Surrogate-model predictions

surrogate HSE06 gives the (As_N–P_Al) defect complex in wurtzite aluminium nitride a binding energy (positive if they attract) (As_N(0) + P_Al(-2) → As_N–P_Al(-2)) of 1.49 eV.
estimated HSE06 predicts that the (Cu_Si–H_i) defect complex in orthorhombic disilicon dinitride oxide (Si2N2O) (space group Cmc21) has a binding energy (positive if they attract) (Cu_Si(-3) + H_i(+1) → Cu_Si–H_i(-2)) of 3.77 eV.
ML-HSE06 predicts that the (Ta_Al–Ta_La) defect complex in rhombohedral perovskite lanthanum aluminum oxide has a binding energy (positive if they attract) (Ta_Al(0) + Ta_La(0) → Ta_Al–Ta_La(0)) of 0.99 eV.
surrogate HSE06 predicts that the (v_W–Se_i) defect complex in 2H-tungsten(IV) selenide (space group P63/mmc) has a binding energy (positive if they attract) (v_W(-1) + Se_i(0) → v_W–Se_i(-1)) of 0.84 eV.
estimated HSE06 predicts that the (Mg_Ga–v_Ga) defect complex in wurtzite gallium(III) nitride (space group P63mc) has a binding energy (positive if they attract) (Mg_Ga(-1) + v_Ga(-1) → Mg_Ga–v_Ga(-2)) of -0.31 eV.
ML-predicted HSE06 predicts that interstitial Cu next to interstitial Na in β-Ga2O3 (space group C2/m) has a binding energy (positive if they attract) (between neutral defects) of 0.86 eV.
ML-predicted HSE06 predicts that the (B_Si–Pd_Si) defect complex in diamond cubic elemental silicon (space group Fd-3m) has a binding energy (positive if they attract) (B_Si(-1) + Pd_Si(+2) → B_Si–Pd_Si(+1)) of 0.71 eV.
ML-predicted HSE06 predicts that interstitial Be next to interstitial O in 4H-SiC (space group P63mc) has a binding energy (positive if they attract) (between neutral defects) of 2.09 eV.
ML-estimated HSE06 gives the (Cu_Ga–v_In) defect complex in CuAu-I ordered InGaAs2 (space group P-4m2) (an ordered alloy) a binding energy (positive if they attract) (Cu_Ga(0) + v_In(-1) → Cu_Ga–v_In(-1)) of 0.67 eV.
surrogate HSE06 gives B on Zn's site next to Cu on Zn's site in zinc-blende ZnS a binding energy (positive if they attract) (Fermi level at the valence band's top) of 0.15 eV.
surrogate HSE06 predicts that the (Li_In–Sc_In) defect complex in cubic indium sesquioxide has a binding energy (positive if they attract) (Li_In(-2) + Sc_In(0) → Li_In–Sc_In(-2)) of 0.09 eV.
ML-predicted HSE06 gives the (W_Hf–Cu_i) defect complex in monoclinic hafnium dioxide a binding energy (positive if they attract) (W_Hf(+2) + Cu_i(+2) → W_Hf–Cu_i(+4)) of -0.71 eV.
ML-estimated HSE06 predicts that the (Te_C–Li_i) defect complex in cubic carbon (C) (space group Fd-3m) has a binding energy (positive if they attract) (Fermi level at the valence band's top) of -1.61 eV.
ML-predicted HSE06 predicts that O on S's site next to interstitial Cl in 2H-MoS2 (space group P63/mmc) has a binding energy (positive if they attract) (between neutral defects) of 0.61 eV.
ML-estimated HSE06 gives the (Ca_In–Zr_In) defect complex in monoclinic indium gallium zinc oxide (InGaZnO4) (space group P2/m) (an ordered alloy) a binding energy (positive if they attract) (Fermi level at the conduction band's bottom) of 0.48 eV.
ML-estimated HSE06 gives In on B's site next to interstitial Li in h-BN (space group P63/mmc) a binding energy (positive if they attract) (between neutral defects) of 2.07 eV.
surrogate HSE06 predicts that the (C_As–W_Al) defect complex in cubic aluminium arsenide has a binding energy (positive if they attract) (C_As(-1) + W_Al(0) → C_As–W_Al(-1)) of 0.22 eV.
ML-HSE06 gives the (Sc_Sr–Ta_Ti) defect complex in tetragonal strontium titanium oxide a binding energy (positive if they attract) (Sc_Sr(+1) + Ta_Ti(+1) → Sc_Sr–Ta_Ti(+2)) of -0.06 eV.
surrogate HSE06 gives the (Al_W–F_S) defect complex in tungstenite (tungsten disulphide) (space group P63/mmc) a binding energy (positive if they attract) (Fermi level at the valence band's top) of 1.45 eV.
ML-HSE06 gives the (Ga_Al–Na_Al) defect complex in theta-aluminium oxide (space group C2/m) a binding energy (positive if they attract) (Ga_Al(0) + Na_Al(-1) → Ga_Al–Na_Al(-1)) of 0.02 eV.
ML-HSE06 predicts that Ca on Si's site next to Y on Zr's site in ZrSiO4 (space group I41/amd) has a binding energy (positive if they attract) (between neutral defects) of 1.05 eV.
ML-estimated HSE06 predicts that the (Re_Be–Si_Be) defect complex in α-beryllia has a binding energy (positive if they attract) (Re_Be(-2) + Si_Be(0) → Re_Be–Si_Be(-2)) of 1.63 eV.
estimated HSE06 predicts that K on Ti's site next to S on O's site in rutile TiO2 has a binding energy (positive if they attract) (between neutral defects) of 2.16 eV.
ML-HSE06 predicts that the (Si_Sn–Ta_Sn) defect complex in cassiterite (stannic oxide) has a binding energy (positive if they attract) (Si_Sn(0) + Ta_Sn(+1) → Si_Sn–Ta_Sn(+1)) of 0.21 eV.